Approximate values from a learned model (not simulated directly)

With ML-HSE, we obtain for the point defect Pb_Bi in BiSbTe₃ in P2/m, #10 (remark: further charges may be stable) a transition level above valence band (0/-1) of 0.0 eV. With ML-DD-RSH-CAM, we obtain for the point defect Cu_Be in Cu₂BeGeSe₄ in Pmn2₁, #31 (remark: further charges may be stable) a transition level above valence band (0/-1) of 0.3 eV. With ML-HSE, we obtain for the point defect Li_Sr in SrSnTeO₆ in P312, #149 (remark: further charges may be stable) a transition level above valence band (0/-1) of 0.9 eV. With ML-r2SCAN with HSE06 band edges, we obtain for the point defect N_Te in BeTe in P6₃mc, #186 (remark: further charges may be stable) a transition level above valence band (0/-1) of 0.1 eV. With ML-DD-RSH-CAM, we obtain for Cu on O's site in BaZnTe2O7 in Ama2 (remark: further charges may be stable) a transition level above valence band (0/-1) of 3.8 eV. With ML-HSE, we obtain for Ba vacancy in Ba8In6O17 in C2/m (remark: further charges may be stable) a transition level above valence band (0/-1) of 0.4 eV. With ML-r2SCAN with HSE06 band edges, we obtain for Nb on Mo's site in SrMo2O4 in P-1 (remark: further charges may be stable) a transition level above valence band (0/-1) of 1.2 eV. With ML-HSE, we obtain for the point defect Zn_In in Ca₃In₂Si₃O₁₂ in Ia3̄d, #230 (remark: further charges may be stable) a transition level above valence band (0/-1) of 0.9 eV. Calculations on the point defect Mg_Pr in CsPrMgTe₃ in Cmcm, #63 with ML-r2SCAN with HSE06 band edges (remark: further charges may be stable; 4f levels left out) yield a transition level above valence band (0/-1) of 0.6 eV. Calculations on the point defect F_O in LaY₇O₁₂ in C2/c, #15 with ML-HSE (remark: further charges may be stable) yield a transition level above valence band (0/-1) of 5.4 eV. Calculations on the point defect V_Nb in CuNbPtS₄ in I4̄, #82 with ML-HSE (remark: further charges may be stable) yield a transition level above valence band (0/-1) of 0.8 eV. With ML-HSE, we obtain for the point defect Nb_Ti in Ba₂TiO₄ in P2₁/c, #14 (remark: further charges may be stable) a transition level above valence band (0/-1) of 4.8 eV. Calculations on the point defect Mg_N in B₆O₃N₄ in P6̄2m, #189 with ML-r2SCAN with HSE06 band edges (remark: further charges may be stable) yield a transition level above valence band (0/-1) of 4.2 eV. With ML-HSE, we obtain for the point defect Asᵢ in TlAl₃As₄ in Pmn2₁, #31 (remark: further charges may be stable) a transition level above valence band (0/-1) of 1.0 eV. With ML-HSE, we obtain for the point defect V_Cu in NaCuHfS₃ in Cmcm, #63 (remark: further charges may be stable) a transition level above valence band (0/-1) of 0.0 eV. With ML-DD-RSH-CAM, we obtain for S vacancy in Mg3CdS4 in Pm-3m (remark: further charges may be stable) a transition level above valence band (0/-1) of 2.4 eV. Calculations on the point defect Mn_Hf in Hf₃ZrS₈ in R3̄m, #166 with ML-HSE (remark: further charges may be stable) yield a transition level above valence band (0/-1) of 0.6 eV. With ML-r2SCAN with HSE06 band edges, we obtain for the point defect V_N in GaAl₇N₈ in Cm, #8 (remark: further charges may be stable) a transition level above valence band (0/-1) of 4.5 eV. With ML-HSE, we obtain for the point defect Sn_In in In₂AlSb₃ in Pc, #7 (remark: further charges may be stable) a transition level above valence band (0/-1) of 1.1 eV. Calculations on the point defect V_F in KZnGaF₆ in Imma, #74 with ML-HSE (remark: further charges may be stable) yield a transition level above valence band (0/-1) of 5.0 eV. Calculations on the point defect Hf_Al in Cu₂Al₂TeSe₃ in C2, #5 with ML-r2SCAN with HSE06 band edges (remark: further charges may be stable) yield a transition level above valence band (0/-1) of 1.9 eV. Calculations on the point defect Li_Cd in Cd₃ZnTe₄ in P4̄3m, #215 with ML-r2SCAN+rVV10 with HSE06 band edges (remark: further charges may be stable) yield a transition level above valence band (0/-1) of 0.1 eV. With ML-r2SCAN+rVV10 with HSE06 band edges, we obtain for the point defect Hf_Bi in BiF₅ in I4/m, #87 (remark: further charges may be stable) a transition level above valence band (0/-1) of 2.8 eV. With ML-r2SCAN with HSE06 band edges, we obtain for the point defect F_O in Cu₂RhO₂F in P3̄m1, #164 (remark: further charges may be stable) a transition level above valence band (0/-1) of 1.4 eV.